# ML estimates for real and hypothetical materials (not simulated directly)

crystal; space group; case; functional; remark; result
Ta₇₁H₂₀Ir₉ glass (2.378 g/cc); -; -; ML-r2SCAN+rVV10; a learned potential made the glass; formation energy 0.0 eV/atom
P21/c GeS2(001) on Fm-3m LiF(100); -; -; ML-r2SCAN+rVV10 with HSE06 band edges; -; valence offset (film less substrate) 2.4 eV
P63/mmc La(0001) on Pnnm FeP2(001); -; -; ML-r2SCAN+rVV10; this method failed a lab check; work of separation 3.6 J/m²
I4/m Ti₅Te₄(100)/R3̄m B₆P(101̄1); -; -; ML-r2SCAN+rVV10 with HSE06 band edges; this method failed a lab check; electron barrier 1.2 eV
monolayer WSSe (S side down) on Au(111); -; -; ML-r2SCAN+rVV10 with HSE06 band edges; this method failed a lab check; electron barrier 0.6 eV
MgSi₃S₂; R3̄m, No. 166; -; ML-DD-r2SCANH with spin-orbit coupling; -; predicted band gap 1.6 eV
HfC on AlAs(110); -; -; ML-r²SCAN; -; interface energy 1.1 J/m²
Ga₂TeS₄; I4/m, No. 87; Sb dopant on a S site, in the growth environment that most promotes this defect; ML-r2SCAN+rVV10 with HSE06 band edges; further charges may be stable; formation energy with Fermi level in mid gap 1.9 eV
Au2BiTe; R-3m; -; ML-r²SCAN; -; plasma frequency 8.0 eV
P4/nmm BiOI(001) on I4/mmm Sr2ZnN2(001); -; -; ML-r2SCAN+rVV10 with HSE06 band edges; -; valence offset (film less substrate) -2.2 eV
P6/mmm LaGa₂(101̄2)/C2/m Ga₄GeO₈(201̄); -; -; ML-r2SCAN+rVV10 with HSE06 band edges; this method failed a lab check; electron barrier 0.1 eV
Fm-3m La(111) on P-3m1 MgAl2C2(10-11); -; -; ML-r2SCAN+rVV10 with HSE06 band edges; this method failed a lab check; electron barrier 1.3 eV